Machine-learning estimates, not calculations

According to estimated HSE06, Al on Hf's site next to interstitial O in HfO2 (Pca21) (remark: shallow levels aren't counted) has a position of the +2/+1 level above the VBM of 0.69 eV.